Estimates for ideal, clean interfaces

cubic dysprosium dihydride (110)/rhombohedral KNdS2(10-14) interface | surrogate r²SCAN+rVV10 (remark: this method failed a lab check: work of separation) | work per unit area to separate the interface into two free surfaces: 0.77 J/m^2